Approximate values: calculated results with some random noise added.

For Cl on O's site next to Sr on Zr's site in monoclinic ZrO2 (P21/c) (remark: Cl_O–Sr_Zr(+1) has rearranged away from the named sites; the host may rearrange around Cl_O–Sr_Zr(+1); the host may rearrange around Sr_Zr(0)), the E_bind for (Cl_{O}-Sr_{Zr})⁺ from Cl_{O}⁺ + Sr_{Zr}⁰ (> 0 is attractive) expected from approximate DFT-r2SCAN is about 0.44 eV.
The activation energy for diffusion (Ea) obtained with approximate DFT-r2SCAN for vacancy-mediated vanadium diffusion on the niobium sublattice in bcc Nb (Im3̄m) is 3.1 eV.
[approximate r2SCAN with HSE06 band edges] The ΦBp for a crystalline Ni₃Ru gate electrode on a-Al₂O₃ (remark: a learned potential made the glass; doubtful) is about 3.61 eV.
With approximate DFT-HSE06, the metastable (2+/+) CTL below the CBM for the v_{O}-N_{O} associate in ferroelectric orthorhombic HfO₂ (remark: a level of N_O–v_O may be missing) is 4.4 eV.
Within the approximate DFT-HSE06 approximation, the 3D migration barrier for Inᵢ diffusion in 3C-SiC (F4̄3m, charge state +3) takes the value about 3.4 eV.
